# Neural-network predictions (not calculations)

When SnGa₄Se₇ (Pmn2₁) is calculated with ML-r²SCAN+rVV10, the effective mass of a hole (m*h) is 1.88 m_0.
We ran ML-DFT-r2SCAN on K₂AgAs₂O₈·2H₂O (P1̄) and found that its effective mass of a hole (m*h) is 10.7 m_0.